Estimates from a network trained on simulations for known or invented materials (not calculations)

We ran ML-r2SCAN+rVV10 with HSE06 band edges on Ce(001) on CaO(001) and found that its barrier height ΦBn is 1.14 eV.